β-AlGa0.75In0.25O3/β-Al0.5In0.25Ga1.25O3, (001) orientation, at the in-plane lattice constant of β-AlIn0.25Ga0.75O3 by an ML model of a dielectric-dependent hybrid + SOC (remark: this method failed a lab check) -> conduction band lineup (second layer measured from the first layer) -0.3 eV
Ag0.5K0.5NbO3/AgNbO3, (001) orientation, at the in-plane lattice constant of LaAl0.5Lu0.5O3 by an ML model of a dielectric-dependent hybrid + SOC (remark: this method failed a lab check) -> conduction band lineup (second layer measured from the first layer) 0.0 eV
KTaO3/LaGa0.5Al0.5O3, (001) orientation, at the in-plane lattice constant of NdScO3 by an ML model of a dielectric-dependent hybrid + SOC (remark: this method failed a lab check) -> conduction band lineup (second layer measured from the first layer) 1.8 eV
β-In0.25Al0.75GaO3/β-Al1.25In0.25Ga0.5O3, (010) orientation, at the in-plane lattice constant of β-Ga2O3 by an ML model of a dielectric-dependent hybrid + SOC (remark: this method failed a lab check) -> conduction band lineup (second layer measured from the first layer) 0.2 eV
β-Al0.5In0.25Ga1.25O3/β-Ga1.25Al0.75O3, (−201) orientation, at the in-plane lattice constant of β-In0.25Ga1.75O3 by an ML model of a dielectric-dependent hybrid + SOC (remark: this method failed a lab check) -> conduction band lineup (second layer measured from the first layer) 0.2 eV
β-Ga2O3/β-Ga0.5Al1.5O3, (010) orientation, at the in-plane lattice constant of β-Al0.5In0.5GaO3 by an ML model of a dielectric-dependent hybrid + SOC (remark: this method failed a lab check) -> conduction band lineup (second layer measured from the first layer) 1.4 eV
Pb0.5Sr0.5ZrO3/BaTiO3, (001) orientation, at the in-plane lattice constant of BaGeO3 by an ML model of a dielectric-dependent hybrid + SOC (remark: this method failed a lab check) -> conduction band lineup (second layer measured from the first layer) -1.5 eV
YInO3/SrSnO3 on BiScO3(001) by an ML model of a dielectric-dependent hybrid + SOC (remark: this method failed a lab check) -> conduction band lineup (second layer measured from the first layer) -1.3 eV
SrTiO3/Pb0.5Sr0.5TiO3, (001) orientation, at the in-plane lattice constant of LaSc0.5Lu0.5O3 by an ML model of a dielectric-dependent hybrid + SOC (remark: this method failed a lab check) -> conduction band lineup (second layer measured from the first layer) -0.1 eV
Sr0.5Ba0.5HfO3/Y0.5Bi0.5Sc0.25Lu0.75O3, (001) orientation, at the in-plane lattice constant of La0.5Y0.5ScO3 by an ML model of a dielectric-dependent hybrid + SOC (remark: this method failed a lab check) -> conduction band lineup (second layer measured from the first layer) -0.2 eV
β-AlGa0.75In0.25O3/β-In0.5Al0.5GaO3, (010) orientation, at the in-plane lattice constant of β-Al0.25Ga1.75O3 by an ML model of a dielectric-dependent hybrid + SOC (remark: this method failed a lab check) -> conduction band lineup (second layer measured from the first layer) -0.8 eV
BaSnO3/LaAl0.25Sc0.75O3 on PbHf0.75Ti0.25O3(001) by an ML model of a dielectric-dependent hybrid + SOC (remark: this method failed a lab check) -> conduction band lineup (second layer measured from the first layer) 3.4 eV
PbSn0.5Ti0.5O3/SrSnO3 on KNbO3(001) by an ML model of a dielectric-dependent hybrid + SOC (remark: this method failed a lab check) -> conduction band lineup (second layer measured from the first layer) -0.1 eV
β-Ga0.75Al1.25O3/β-Al0.5In0.25Ga1.25O3, (001) orientation, at the in-plane lattice constant of β-Al1.25In0.5Ga0.25O3 by an ML model of a dielectric-dependent hybrid + SOC (remark: this method failed a lab check) -> conduction band lineup (second layer measured from the first layer) -0.9 eV
AgTa0.75Nb0.25O3/CaZr0.25Sn0.75O3 on BaTiO3(001) by an ML model of a dielectric-dependent hybrid + SOC (remark: this method failed a lab check) -> conduction band lineup (second layer measured from the first layer) 1.4 eV
KSb0.75Ta0.25O3/KNb0.5Ta0.5O3, (001) orientation, at the in-plane lattice constant of SrHfO3 by an ML model of a dielectric-dependent hybrid + SOC (remark: this method failed a lab check) -> conduction band lineup (second layer measured from the first layer) 0.9 eV
β-Ga0.5Al1.5O3/β-Ga0.75Al1.25O3, (001) orientation, at the in-plane lattice constant of β-Al0.75Ga1.25O3 by an ML model of a dielectric-dependent hybrid + SOC (remark: this method failed a lab check) -> conduction band lineup (second layer measured from the first layer) -0.2 eV
KTaO3/Ba0.5Ca0.5Zr0.25Hf0.75O3, (001) orientation, at the in-plane lattice constant of SrZr0.75Sn0.25O3 by an ML model of a dielectric-dependent hybrid + SOC (remark: this method failed a lab check) -> conduction band lineup (second layer measured from the first layer) 1.9 eV
β-Ga2O3/β-Ga0.75Al1.25O3, (−201) orientation, at the in-plane lattice constant of β-Ga2O3 by an ML model of a dielectric-dependent hybrid + SOC (remark: this method failed a lab check) -> conduction band lineup (second layer measured from the first layer) 1.0 eV
SrSnO3/Ba0.5Pb0.5HfO3 on BaTiO3(001) by an ML model of a dielectric-dependent hybrid + SOC (remark: this method failed a lab check) -> conduction band lineup (second layer measured from the first layer) 0.6 eV
β-Ga1.75In0.25O3/β-AlGaO3, (001) orientation, at the in-plane lattice constant of β-Al0.75In0.25GaO3 by an ML model of a dielectric-dependent hybrid + SOC (remark: this method failed a lab check) -> conduction band lineup (second layer measured from the first layer) 1.1 eV
Ca0.5Ba0.5TiO3/KTaO3, (001) orientation, at the in-plane lattice constant of Ba0.5Pb0.5TiO3 by an ML model of a dielectric-dependent hybrid + SOC (remark: this method failed a lab check) -> conduction band lineup (second layer measured from the first layer) 0.1 eV
Ba0.5Sr0.5Ti0.5Ge0.5O3/AgTaO3 on BaTiO3(001) by an ML model of a dielectric-dependent hybrid + SOC (remark: this method failed a lab check) -> conduction band lineup (second layer measured from the first layer) -0.7 eV
PbTiO3/BaSnO3, (001) orientation, at the in-plane lattice constant of LaInO3 by an ML model of a dielectric-dependent hybrid + SOC (remark: this method failed a lab check) -> conduction band lineup (second layer measured from the first layer) -0.7 eV
β-Ga1.5In0.5O3/β-In0.5Al0.5GaO3, (001) orientation, at the in-plane lattice constant of β-Ga2O3 by an ML model of a dielectric-dependent hybrid + SOC (remark: this method failed a lab check) -> conduction band lineup (second layer measured from the first layer) 0.3 eV
NaNbO3/BiScO3, (001) orientation, at the in-plane lattice constant of Ba0.5Ca0.5Sn0.75Ti0.25O3 by an ML model of a dielectric-dependent hybrid + SOC (remark: this method failed a lab check) -> conduction band lineup (second layer measured from the first layer) 1.0 eV
LaSc0.75In0.25O3/LaAl0.25Sc0.75O3 on BaSnO3(001) by an ML model of a dielectric-dependent hybrid + SOC (remark: this method failed a lab check) -> conduction band lineup (second layer measured from the first layer) -0.1 eV
KTa0.5Nb0.5O3/SrSnO3 on SrHf0.5Ge0.5O3(001) by an ML model of a dielectric-dependent hybrid + SOC (remark: this method failed a lab check) -> conduction band lineup (second layer measured from the first layer) 0.6 eV
β-Ga1.5Al0.5O3/β-Al0.25In0.25Ga1.5O3, (010) orientation, at the in-plane lattice constant of β-AlGaO3 by an ML model of a dielectric-dependent hybrid + SOC (remark: this method failed a lab check) -> conduction band lineup (second layer measured from the first layer) -0.6 eV
K0.5Na0.5TaO3/PbTiO3 on KTaO3(001) by an ML model of a dielectric-dependent hybrid + SOC (remark: this method failed a lab check) -> conduction band lineup (second layer measured from the first layer) -0.3 eV
SrTiO3/PbSn0.5Ti0.5O3 on Ba0.5Pb0.5Zr0.5Ge0.5O3(001) by an ML model of a dielectric-dependent hybrid + SOC (remark: this method failed a lab check) -> conduction band lineup (second layer measured from the first layer) 0.3 eV
PbTi0.25Zr0.75O3/LaInO3, (001) orientation, at the in-plane lattice constant of YLuO3 by an ML model of a dielectric-dependent hybrid + SOC (remark: this method failed a lab check) -> conduction band lineup (second layer measured from the first layer) 1.0 eV